Predictions of a model fitted to DFT for materials that may not exist.

Calculations on Al2Cu7Ni2MoO14 in I4_1/acd with ML-r2SCAN+U and HSE06 yield a static dielectric constant of 10.7.
With ML-r²SCAN, we obtain for CaMg4ZnN4 in P6_3/mmc a static dielectric constant of 13.9.